# Output of a DFT surrogate (not calculations)

ML-r2SCAN meta-GGA run on ytterbium gold silicide YbAu2Si2 [I4/mmm, tetragonal] finished: transverse acoustic velocity = 1.89 km/s
ML-r2SCAN meta-GGA run on Ba2Ge7Te18 [P-1, triclinic] finished: transverse acoustic velocity = 1.38 km/s
ML-r2SCAN meta-GGA run on Ba2MnIn intermetallic [P-6m2, hexagonal] finished: transverse acoustic velocity = 1.24 km/s
ML-r2SCAN meta-GGA run on lead niobium oxide PbNb3O6 [P63/mcm, hexagonal] finished: transverse acoustic velocity = 2.91 km/s
ML-r2SCAN+U run on calcium manganese oxide Ca2Mn3O8 [Pna21, orthorhombic] finished: transverse acoustic velocity = 4.15 km/s
ML-r2SCAN meta-GGA run on SrNi2In4 intermetallic [I4/mmm, tetragonal] finished: transverse acoustic velocity = 2.21 km/s
ML-r2SCAN meta-GGA run on La3Si2In [P-1] finished: transverse acoustic velocity = 2.34 km/s
ML-r2SCAN meta-GGA run on LaAlB [Cmce] finished: transverse acoustic velocity = 3.26 km/s
ML-r2SCAN meta-GGA run on Ba4ZrGaAl5 intermetallic [P-6m2, hexagonal] finished: transverse acoustic velocity = 2.26 km/s
ML-r2SCAN meta-GGA run on sodium antimony hexafluoride (NaSbF6) [P2, monoclinic] finished: transverse acoustic velocity = 1.65 km/s
ML-r2SCAN+rVV10 run on Mg2HgZnSe4 [I-42m] finished: transverse acoustic velocity = 1.87 km/s
ML-r2SCAN+rVV10 run on lanthanum indium gallium antimonide LaInGaSb [Pmmm, orthorhombic] finished: transverse acoustic velocity = 2.14 km/s
ML-r2SCAN meta-GGA run on hafnium pyroarsenate (HfAs2O7) [Pa-3, cubic] finished: transverse acoustic velocity = 3.05 km/s
ML-r2SCAN+rVV10 run on Ag2In2Po3Te [P21/c, monoclinic] finished: transverse acoustic velocity = 1.26 km/s
ML-r2SCAN meta-GGA run on TbSr2Fe intermetallic [Fm-3m, cubic] finished: transverse acoustic velocity = 1.55 km/s
ML-r2SCAN meta-GGA run on lithium copper germanide LiCu2Ge [Fm-3m, cubic] finished: transverse acoustic velocity = 2.60 km/s
ML-r2SCAN meta-GGA run on B5CaKO9 [P21/c, monoclinic] finished: transverse acoustic velocity = 3.26 km/s
ML-r2SCAN meta-GGA run on HfTi3 [Immm] finished: transverse acoustic velocity = 2.80 km/s
ML-r2SCAN meta-GGA run on technetium gallium germanide TcGaGe [Pnma, orthorhombic] finished: transverse acoustic velocity = 3.58 km/s
ML-r2SCAN+rVV10 run on Se16TeTl12U4 [R3, rhombohedral] finished: transverse acoustic velocity = 1.161 km/s
ML-r2SCAN meta-GGA run on Ca10Ni6P5Pd4Si10 [Pmm2, orthorhombic] finished: transverse acoustic velocity = 3.51 km/s
ML-r2SCAN meta-GGA run on As2In2NiPdZr2 [P-4m2, tetragonal] finished: transverse acoustic velocity = 2.32 km/s
ML-r2SCAN meta-GGA run on iron nickel palladium phosphide Fe2NiPdP2 [P-6m2, hexagonal] finished: transverse acoustic velocity = 2.80 km/s
ML-r2SCAN meta-GGA run on Ba4Pd2Zn [R-3m] finished: transverse acoustic velocity = 1.22 km/s